Compound	Method	Remark	Work of separation [J/m²]
bilayer of NbOsS4	ML-r²SCAN+rVV10	this method failed a lab check	0.370
bilayer BaCVSCl(H2O)	ML-r²SCAN+rVV10	this method failed a lab check	0.440